ML-DFT (r2SCAN) gives Ni12ZrHf3 in P4/mmm, #123 an rms Fermi velocity ⟨v_F²⟩^(1/2) of 4.04 ×10⁵ m/s.
ML-DFT (r2SCAN) predicts that ScSi4Pd in F-43m, #216 has an rms Fermi velocity ⟨v_F²⟩^(1/2) of 5.39 ×10⁵ m/s.